Rough figures, taken from calculations and perturbed at random

According to approximate HSE06, Mg at a site normally held by Si in the first coordination shell of an extra Na atom between lattice sites in α-quartz SiO2 (P3221) (remark: the host may rearrange around Mg_Si–Na_i(-3); Mg_Si–Na_i(-3) may not be converged; at or just beyond a band edge in HSE06) has a transition level above valence band (-1/-3) of 8.96 eV.
At the approximate HSE06 level, a nearest-neighbor pair of a H interstitial and O on the S site in molybdenite (MoS2) (P63/mmc) shows a transition level above valence band (+1/0) of 1.01 eV.
According to approximate HSE06, a single La atom replacing Al adjacent to a vacant O site in α-Al2O3 (remark: a lower state of La_Al–v_O(+3) may be missing) has a location of ε(+3/+2) above the valence band edge of 0.51 eV.
According to approximate HSE06, B on Si's site next to C on Si's site in β-Si3N4 has a thermodynamic charge transition level (-1/-2) from the valence band of 4.66 eV.
At the approximate HSE06 level, a missing As atom beside Be at an Al site in zinc-blende AlAs shows a +2/0 level relative to the VBM of 0.94 eV.
According to approximate HSE06, a complex of a vacant Hf site and the O vacancy in o-HfO2 (Pca21) (remark: the host may rearrange around v_Hf–v_O(0)) has a transition level for 0/-2 relative to the VBM of 1.46 eV.
According to approximate HSE06, Si replacing a Hf atom paired with Ti in place of one Hf atom in hafnon (HfSiO4) (remark: Si_Hf–Ti_Hf(-4) may not be converged) has a (-3/-4) level measured from the valence band maximum of 6.48 eV.
According to approximate HSE06, S at a site normally held by C and the P_C substitutional defect side by side in 4H-SiC has a +1/0 level relative to the VBM of 3.25 eV.
According to approximate HSE06, Hf at an Y site in cubic Y2O3 (Ia-3) has a +1/0 ionization level above the VBM of 5.09 eV.
According to approximate HSE06, a F_O substitution next to hafnium substituting for germanium in α-quartz GeO2 (remark: F_O–Hf_Ge(-1) has rearranged away from the named sites) has a +1/-1 charge-state transition energy above the VBM of 4.42 eV.
According to approximate HSE06, the nearest-neighbour configuration of Al on the Si sublattice and one C atom in place of a host N atom in Si2N2O (Cmc21) has a ε(0/-1) above the valence band maximum of 0.95 eV.
At the approximate HSE06 level, Si on La's site next to interstitial O in A-La2O3 (remark: the host may rearrange around Si_La–O_i(-3)) shows a E(-1/-3) − E_VBM of 5.23 eV.
According to approximate HSE06, one F atom in place of a host O atom with a single Sn vacancy as its nearest neighbour in cassiterite (SnO2) (remark: F_O–v_Sn can rearrange into a lower defect) has a ε(-2/-3) − E_V of 1.7 eV.
According to approximate HSE06, Y on Al's site next to a vacancy of Al in wurtzite AlN (P63mc) (remark: Y_Al–v_Al can rearrange into a lower defect) has a transition level above valence band (-2/-3) of 3.02 eV.
At the approximate HSE06 level, the As_Ga-Sn_Ga pair in zinc-blende GaAs (F-43m) shows a ε(+2/+1) above the valence band maximum of 0.71 eV.
At the approximate HSE06 level, the C_O-Si_In complex in bixbyite In2O3 (remark: the host may rearrange around C_O–Si_In(+7); C_O–Si_In(+7) may not be converged; C_O–Si_In(+5) has rearranged away from the named sites; C_O–Si_In(+5) may not be converged) shows a ε(+7/+5) above the valence band maximum of 1.13 eV.
According to approximate HSE06, a Zn atom occupying an In site beside Zn in place of one In atom in zinc-blende InP (F-43m) (remark: the host may rearrange around Zn_In–Zn_In(0)) has a 0/-2 thermodynamic level (from VBM) of -0.04 eV.
At the approximate HSE06 level, the B_N-Si_B pair in bulk hexagonal BN (remark: B_N–Si_B(-3) may not be converged) shows a transition level above valence band (-1/-3) of 5.41 eV.
According to approximate HSE06, the Ca_Ga-P_N pair in wurtzite GaN (P63mc) (remark: Ca_Ga–P_N(+5) can rearrange into a lower defect; Ca_Ga–P_N(+5) may not be converged; Ca_Ga–P_N can rearrange into a lower defect) has an energy of the +5/+1 transition above the valence band top of 0.09 eV.
According to approximate HSE06, an O vacancy in rutile TiO2 (P42/mnm) (remark: sensitive to the host's soft mode) has a transition level above valence band (+2/+1) of 3.49 eV.
According to approximate HSE06, nitrogen on the oxygen site in β-Ga2O3 (C2/m) has a transition level above valence band (+4/+2) of 1.1 eV.
According to approximate HSE06, the Li_Zn substitutional defect and Ag occupying one Zn site side by side in wurtzite ZnO has a thermodynamic charge transition level (-1/-2) from the valence band of 1.24 eV.